Approximate values: calculated results with some random noise added.

The approximate hybrid DFT (HSE06) number for the (0/2-) CTL below the CBM of the $\mathrm{H_{i}}$–$\mathrm{Al_{Si}}$ pair in beta-Si$_3$N$_4$ is 1.41 eV.
The predicted conduction band offset E$_c$(InAs$_{0.625}$P$_{0.375}$) − E$_c$(In$_{0.375}$Al$_{0.625}$As) for the Al$_{0.625}$In$_{0.375}$As/InP$_{0.375}$As$_{0.625}$ heterojunction on a (001) InP substrate, using approximate HSE06 with spin–orbit coupling, is -0.62 eV.
This section concerns the As-doped a-Ti$_{0.50}$Ge$_{0.50}$/Ge contact (sample 1, dopant on Ge site 2 in plane 2, with 4 Ge neighbors), whose segregation energy with respect to a bulk site in approximate r²SCAN (VASP, unrelaxed, k points: 4) is -0.5 eV.
The approximate DFT (r2SCAN) per-defect segregation energy for the C-doped Ru (31$\bar{4}$0) GB (model 2, interstitial site 1) is about -1.25 eV.
